Estimated by a model fitted to DFT

Within surrogate r2SCAN+rVV10, P6/mmm ThIr5(10-10) on P4/mmm MnIr(101) is found to have a work of separation (WoS) of 4.67 J/m^2.
P63/mmc MoSe2(0001) on F-43m AlSb(110) was studied in surrogate r2SCAN+rVV10, where its work of separation (WoS) equals 0.2 J/m^2.
Ti(0001) on MgAl2O4(001) (spinel structure) was studied in surrogate r2SCAN+rVV10 (remark: this method failed a lab check: a work of adhesion's change between two substrates), where its interfacial cleavage energy equals 1.57 J/m^2.
Pnma ZrPtGe(001) on C2/c Ta2O5(110) was studied in surrogate r2SCAN+rVV10 (remark: this method failed a lab check: work of separation), where its work of separation (WoS) equals 1.53 J/m^2.
CuScO₂(112̄0) [P6₃/mmc] on PdSe(001) [P4₂/mbc] was studied in surrogate r2SCAN+rVV10, where its work of separation (WoS) equals 1.06 J/m^2.
the interface between Ca(001) and VSi₂(0001) (C40 structure) was studied in surrogate r2SCAN+rVV10 (remark: this method has passed no lab check, and failed one on pairs that react), where its interfacial cleavage energy equals 1.92 J/m^2.
Within surrogate r2SCAN+rVV10, CaZn₂As₂(101̄1) [P3̄m1] on CaI₂(0001) [P3̄m1] is found to have a work of separation (WoS) of 0.22 J/m^2.
Within surrogate r2SCAN+rVV10, Cr(110) [Im3̄m] on W(111) [Pm3̄n] is found to have a work of separation (WoS) of 4.7 J/m^2.